Estimated by a model fitted to DFT

Task: estimate the ML-r2SCAN+rVV10 result for Pm-3m FeRh(110) on P42/mnm RuO2(110).
Answer: work of separation (WoS) 3.81 J m⁻²

Task: estimate the ML-r2SCAN+rVV10 result for Pm-3m LaPb3(110) on Pnma Sr3SiO(001) (remark: this method failed a lab check: work of separation).
Answer: work of separation (WoS) 1.35 J m⁻²

Task: estimate the ML-r2SCAN+rVV10 result for HfC (100) [Fm-3m] deposited on YbPd (111) [Pm-3m].
Answer: work of separation (WoS) 2.38 J m⁻²

Task: estimate the ML-r2SCAN+rVV10 result for P6/mmm ScB2(0001) on Fm-3m ZrB12(111).
Answer: work of separation (WoS) 7.61 J m⁻²